However they are worded, all statements below give machine-learned estimates of the named method's results, not calculations or measurements. Some random noise has been added.

The predicted E_bind (> 0 is attractive) for neutral defects for the H–S complex (H_i–S_i) in cubic BAs, using ML-estimated hybrid DFT (HSE06), is about 2.6 eV.
The ML-estimated hybrid DFT (HSE06) result for the binding energy for neutral defects (energy cost of separating the pair) of the S_i–Sr_Hf center in monoclinic HfO2 is about 2.83 eV.
For the ScZn12/Si(111) interface with palladium at an interstitial site (remark: an idealized interface), the solute segregation energy (energy with the dopant at its preferred interface site less that with it in the semiconductor) expected from ML-estimated DFT (r2SCAN) is about -1.9 eV.
The binding energy of the complex (neutral defects, positive = bound) for Br on F's site next to Ni on Ca's site in CaF2 (Fm-3m), according to ML-estimated hybrid DFT (HSE06), is 1.10 eV.
For magnesium occupying one Si site at the interface that Si(100) forms with ZrGe2 (remark: an idealized interface), ML-estimated DFT (r2SCAN) gives the best-site segregation energy (interface minus semiconductor interior) as about -2.63 eV.
Result for an overlayer of Pt3Sn(111) on Y2Si2O7(110) with 1.3e15 hydrogen atoms per square centimetre at the buried interface (remark: this method failed a lab check: a work of adhesion's change between two substrates), ML-estimated r²SCAN+rVV10 level, separation energy per unit area (after relaxation, impurity kept on the side that minimizes the energy): 0.8 J m-2.
The entry for the H–Mg complex (H(i)–Mg(Ge)) in diamond-cubic Ge records the ML-estimated hybrid DFT (HSE06) E_bind (positive = bound) for neutral defects as about 1.9 eV.
The impurity-modified work of separation that ML-estimated r²SCAN+rVV10 assigns to an interface holding 10.7 sulfur atoms per square nanometre between Ru(0001) and LaAlO3(10-10) (remark: this method failed a lab check: a work of adhesion's change between two substrates) is about 0.5 J m-2.
According to ML-estimated hybrid DFT (HSE06), the binding energy (neutral pair from neutral constituents, > 0 is attractive) for a gold substitutional on boron adjacent to a hydrogen substitutional on nitrogen in c-boron nitride equals 6.8 eV.
For a system consisting of a vacancy on the Si sublattice complexed with a Hf substitutional on Si in zinc-blende SiGe (#216, chemically ordered alloy), the ML-estimated hybrid DFT (HSE06) binding energy of the complex (isolated defects minus complex) for neutral defects is 2.30 eV.
The ML-estimated hybrid DFT (HSE06) prediction for the full dissociation energy (cost of separating the cluster into a vacancy and individual dopants, all neutral) of a vacancy with three Mg and one Sn on neighbouring lattice sites in α-Ge is 4.1 eV.
The minimum segregation energy (interface minus semiconductor interior, at the most favourable site) obtained with ML-estimated DFT (r2SCAN) for beryllium occupying one Si site at the buried interface of WSi2 (MoSi2 type)-covered Si(100) (remark: an idealized interface) is -1.76 eV.
